# Learned estimates of DFT results for materials that may not exist (not first-principles results)

When a (1 1 -1)-oriented surface of Cs₃TlO₃ (P2₁/c) is calculated with ML-r²SCAN, the E_surf is 0.3 J m-2. When Y₄PTeSe₂ (P2/m) is calculated with ML-r²SCAN, the plasma frequency is 3.5 eV. We ran ML-r²SCAN on a (11-22)-oriented surface of YMg₂Al₆ (P6/mmm) and found that its E_surf is 0.9 J m-2. When AlNbTe (P4/nmm) is calculated with ML-r²SCAN, the formation energy from the elements is -0.5 eV atom⁻¹. We ran ML-r2SCAN+rVV10, from the Fermi surface on Cu₆AsP₂ (P-3m1) and found that its directionally averaged Drude plasma energy is 4.9 eV. We ran ML-RPBE on a (11-20)-oriented surface of Tm₂CoGa₃ (P-3m1) and found that its DFT (RPBE) adsorption energy for O* is -2.0 eV. When glassy Se₀.₅₁In₀.₂₁Te₀.₁₈Si₀.₁ is calculated with ML-r2SCAN with HSE06's shift (remark: a learned potential made the glass; this method failed a lab check), the predicted Eg (Tauc) is 1.2 eV. When the (110) surface of Be3PdTe4 (P-4m2) is calculated with ML-r2SCAN+rVV10, the E_vac − E_VBM is 5.3 eV. We ran ML-r2SCAN and r2SCAN+rVV10 on Rb2S·5H2O (Cmcm) and found that its high-frequency dielectric constant ε∞ is 2.5. When glassy Nb₀.₅₂Si₀.₂₇La₀.₂₁O₂.₁₆ is calculated with ML-r²SCAN (remark: a learned potential made the glass), the static dielectric constant is 16. We ran ML-r²SCAN on Sn(AsO₄)F (Pnma) and found that its low-frequency dielectric constant is 7. We ran ML-HSE06+SOC on the Al₀.₆₂₅Ga₀.₃₇₅As/Al₀.₃₁₂₅Ga₀.₆₈₇₅As₀.₀₆₂₅P₀.₉₃₇₅ interface, coherently strained to (110)-oriented GaAs (remark: this method failed a lab check) and found that its conduction band offset Ec(Al₀.₃₁₂₅Ga₀.₆₈₇₅As₀.₀₆₂₅P₀.₉₃₇₅) − Ec(Al₀.₆₂₅Ga₀.₃₇₅As) is -0.2 eV. We ran ML-r2SCAN+rVV10 on amorphous B69Nd31 oxide (remark: a learned potential made the glass) and found that its modulus of elasticity in tension is 69 GPa. When the GaAs₀.₃₁₂₅Sb₀.₆₈₇₅/In₀.₇₅Ga₀.₂₅As₀.₈₇₅P₀.₁₂₅ interface, coherently strained to (001)-oriented InP is calculated with ML-HSE06+SOC (remark: this method failed a lab check), the conduction band offset Ec(In₀.₇₅Ga₀.₂₅As₀.₈₇₅P₀.₁₂₅) − Ec(GaAs₀.₃₁₂₅Sb₀.₆₈₇₅) is -0.6 eV. We ran ML-r2SCAN+rVV10 on W₃MoSe₈ (P-6m2) and found that its bulk modulus B is 52 GPa. We ran ML-r2SCAN+rVV10 with HSE06 band edges on Imma Zn2SnO4(001) [spinel (100)] on P63/mmc BaAgSb(10-12) and found that its valence band offset Ev(Zn₂SnO₄) − Ev(BaAgSb) is -3.1 eV.